# Learned estimates of DFT results for real and hypothetical materials (not simulated directly)

With ML-r²SCAN+rVV10, we obtain for melt-quenched amorphous zirconium scandium hafnium aluminum oxide (Zr$_{0.38}$Sc$_{0.31}$Hf$_{0.16}$Al$_{0.15}$O$_{1.77}$) (remark: a learned potential made the glass) a mass density (ρ) of 5.46 g/cm³.

With ML-r²SCAN+rVV10, we obtain for SrGaAlTe$_4$ in P4/nbm, tetragonal (remark: without LO-TO splitting) a top zone-centre optical mode of 336 cm^-1.

Calculations on CH$_8$CuN$_2$O$_5$P$_2$ in C2/c, monoclinic with ML-r²SCAN+rVV10 yield a hole effective mass of 12.6 mₑ.

Calculations on orthorhombic NH4NiPO4·6H2O in Pmn21, #31 with ML-hybrid DFT (HSE06) yield an estimated bandgap energy of 6.13 eV.

Calculations on the oxygen–tin anti-site defect pair in OSn in P2$_1$3, cubic (charge: 0) with ML-DFT (r2SCAN) yield a formation energy of a close antisite pair of 4.99 eV.

With ML-r²SCAN+rVV10, we obtain for CaAcAgSe$_3$ (001) in Cmcm, orthorhombic (from the bulk band edges) an ionization potential (IP) of 5.29 eV.

Calculations on CuTiO3 in Cccm with ML-r²SCAN+U yield an estimated bandgap energy of 1.73 eV.

Calculations on BaAg$_2$Te$_2$ (103) in I4$_1$/amd, tetragonal (from the bulk band edges) with ML-hybrid DFT (HSE06) yield an ionization potential (IP) of 5.23 eV.